{"compound": "Al₀.₈₇₅In₀.₁₂₅As/ZnTe₀.₂₅Se₀.₇₅ heterojunction grown on In₀.₂₅Al₀.₇₅As(001)", "method": "ML-HSE06+SOC", "remark": "this method failed a lab check", "valence band offset ΔEv (positive if lower in ZnSe₀.₇₅Te₀.₂₅) [eV]": 0.14}
{"compound": "In₀.₃₇₅Ga₀.₆₂₅As₀.₃₇₅Sb₀.₆₂₅/Ga₀.₈₇₅Al₀.₁₂₅Sb heterojunction grown on GaSb(001)", "method": "ML-HSE06+SOC", "remark": "this method failed a lab check", "valence band offset ΔEv (positive if lower in Al₀.₁₂₅Ga₀.₈₇₅Sb) [eV]": -0.08}
{"compound": "Mg₀.₈₁₂₅Hg₀.₁₈₇₅S/Al₀.₃₇₅In₀.₆₂₅P heterojunction grown on GaAs(110)", "method": "ML-HSE06+SOC", "remark": "this method failed a lab check", "valence band offset ΔEv (positive if lower in In₀.₆₂₅Al₀.₃₇₅P) [eV]": -1.39}
{"compound": "Ga₀.₂₅Al₀.₇₅N/Zn₀.₈₁₂₅Mg₀.₁₈₇₅O heterojunction grown on Mg₀.₁₂₅Zn₀.₈₇₅O(0001)", "method": "ML-HSE06+SOC", "remark": "this method failed a lab check", "valence band offset ΔEv (positive if lower in Mg₀.₁₈₇₅Zn₀.₈₁₂₅O) [eV]": -0.20}
{"compound": "In₀.₆₂₅Ga₀.₃₇₅As₀.₅P₀.₅/InP₀.₉₃₇₅As₀.₀₆₂₅ heterojunction grown on InP(001)", "method": "ML-HSE06+SOC", "remark": "this method failed a lab check", "valence band offset ΔEv (positive if lower in InAs₀.₀₆₂₅P₀.₉₃₇₅) [eV]": 0.24}
{"compound": "Ga₀.₁₈₇₅In₀.₈₁₂₅As/Ga₀.₉₃₇₅Al₀.₀₆₂₅As heterojunction grown on GaAs(001)", "method": "ML-HSE06+SOC", "remark": "this method failed a lab check", "valence band offset ΔEv (positive if lower in Al₀.₀₆₂₅Ga₀.₉₃₇₅As) [eV]": 0.32}
{"compound": "AlAs0.25P0.75/Ge on GaAs(001)", "method": "ML-HSE06+SOC", "remark": "this method failed a lab check", "valence band offset ΔEv (positive if lower in Ge) [eV]": -1.45}
{"compound": "GaAs/InAs0.5625P0.4375 on In0.125Al0.875As(001)", "method": "ML-HSE06+SOC", "remark": "this method failed a lab check", "valence band offset ΔEv (positive if lower in InAs₀.₅₆₂₅P₀.₄₃₇₅) [eV]": -0.01}
{"compound": "Al0.9375Ga0.0625Sb/AlSb on GaAs(110)", "method": "ML-HSE06+SOC", "remark": "this method failed a lab check", "valence band offset ΔEv (positive if lower in AlSb) [eV]": 0.04}
{"compound": "In₀.₅₆₂₅Al₀.₀₆₂₅Ga₀.₃₇₅As/Al₀.₃₇₅Ga₀.₆₂₅As₀.₅Sb₀.₅ heterojunction grown on GaAs(001)", "method": "ML-HSE06+SOC", "remark": "this method failed a lab check", "valence band offset ΔEv (positive if lower in Al₀.₃₇₅Ga₀.₆₂₅As₀.₅Sb₀.₅) [eV]": -0.32}
{"compound": "Cd₀.₅Zn₀.₅S/Ge heterojunction grown on In₀.₇₅Al₀.₂₅P(001)", "method": "ML-HSE06+SOC", "remark": "this method failed a lab check", "valence band offset ΔEv (positive if lower in Ge) [eV]": -1.91}
{"compound": "Zn₀.₂₅Mg₀.₇₅S₀.₄₃₇₅Te₀.₅₆₂₅/ZnTe heterojunction grown on Zn₀.₂₅Cd₀.₇₅Se(001)", "method": "ML-HSE06+SOC", "remark": "this method failed a lab check", "valence band offset ΔEv (positive if lower in ZnTe) [eV]": -0.85}
{"compound": "Cd₀.₆₂₅Zn₀.₃₇₅Se/Al₀.₈₇₅In₀.₁₂₅Sb heterojunction grown on In₀.₇₅Al₀.₂₅As(001)", "method": "ML-HSE06+SOC", "remark": "this method failed a lab check", "valence band offset ΔEv (positive if lower in In₀.₁₂₅Al₀.₈₇₅Sb) [eV]": -1.35}
{"compound": "Ge/In₀.₄₃₇₅Ga₀.₅₆₂₅As₀.₃₁₂₅P₀.₆₈₇₅ heterojunction grown on ZnSe(110)", "method": "ML-HSE06+SOC", "remark": "this method failed a lab check", "valence band offset ΔEv (positive if lower in In₀.₄₃₇₅Ga₀.₅₆₂₅As₀.₃₁₂₅P₀.₆₈₇₅) [eV]": 0.81}
{"compound": "Cd₀.₃₁₂₅Hg₀.₆₈₇₅Te/CdTe₀.₈₇₅S₀.₁₂₅ heterojunction grown on CdTe(001)", "method": "ML-HSE06+SOC", "remark": "this method failed a lab check", "valence band offset ΔEv (positive if lower in CdS₀.₁₂₅Te₀.₈₇₅) [eV]": 0.35}
{"compound": "GaP/In₀.₃₇₅Al₀.₃₁₂₅Ga₀.₃₁₂₅P heterojunction grown on GaAs(001)", "method": "ML-HSE06+SOC", "remark": "this method failed a lab check", "valence band offset ΔEv (positive if lower in In₀.₃₇₅Al₀.₃₁₂₅Ga₀.₃₁₂₅P) [eV]": 0.33}
{"compound": "InAs0.4375P0.5625/Ge on GaAs0.375Sb0.625(001)", "method": "ML-HSE06+SOC", "remark": "this method failed a lab check", "valence band offset ΔEv (positive if lower in Ge) [eV]": -0.81}
{"compound": "Zn₀.₈₇₅Mg₀.₁₂₅S₀.₀₆₂₅Se₀.₉₃₇₅/GaP₀.₈₇₅As₀.₁₂₅ heterojunction grown on GaP(001)", "method": "ML-HSE06+SOC", "remark": "this method failed a lab check", "valence band offset ΔEv (positive if lower in GaAs₀.₁₂₅P₀.₈₇₅) [eV]": -0.46}
{"compound": "AlP₀.₃₇₅As₀.₆₂₅/AlSb₀.₁₈₇₅As₀.₈₁₂₅ heterojunction grown on GaAs(001)", "method": "ML-HSE06+SOC", "remark": "this method failed a lab check", "valence band offset ΔEv (positive if lower in AlAs₀.₈₁₂₅Sb₀.₁₈₇₅) [eV]": -0.55}
{"compound": "In₀.₃₇₅Ga₀.₆₂₅As₀.₈₁₂₅Sb₀.₁₈₇₅/Al₀.₃₇₅Ga₀.₆₂₅As₀.₆₂₅P₀.₃₇₅ heterojunction grown on GaSb(001)", "method": "ML-HSE06+SOC", "remark": "this method failed a lab check", "valence band offset ΔEv (positive if lower in Al₀.₃₇₅Ga₀.₆₂₅As₀.₆₂₅P₀.₃₇₅) [eV]": 0.21}
{"compound": "In₀.₃₇₅Al₀.₆₂₅As₀.₈₇₅Sb₀.₁₂₅/GaSb heterojunction grown on GaSb(001)", "method": "ML-HSE06+SOC", "remark": "this method failed a lab check", "valence band offset ΔEv (positive if lower in GaSb) [eV]": -0.60}
{"compound": "AlAs/In₀.₅₆₂₅Ga₀.₄₃₇₅As₀.₈₁₂₅Sb₀.₁₈₇₅ heterojunction grown on InP(001)", "method": "ML-HSE06+SOC", "remark": "this method failed a lab check", "valence band offset ΔEv (positive if lower in In₀.₅₆₂₅Ga₀.₄₃₇₅As₀.₈₁₂₅Sb₀.₁₈₇₅) [eV]": -0.68}
{"compound": "Al₀.₇₅Ga₀.₂₅As₀.₁₈₇₅P₀.₆₂₅Sb₀.₁₈₇₅/GaP₀.₃₇₅As₀.₆₂₅ heterojunction grown on GaAs₀.₄₃₇₅P₀.₅₆₂₅(001)", "method": "ML-HSE06+SOC", "remark": "this method failed a lab check", "valence band offset ΔEv (positive if lower in GaAs₀.₆₂₅P₀.₃₇₅) [eV]": -0.12}
{"compound": "In0.375Al0.625As/In0.3125Al0.6875As0.875P0.125 on InP(001)", "method": "ML-HSE06+SOC", "remark": "this method failed a lab check", "valence band offset ΔEv (positive if lower in In₀.₃₁₂₅Al₀.₆₈₇₅As₀.₈₇₅P₀.₁₂₅) [eV]": 0.03}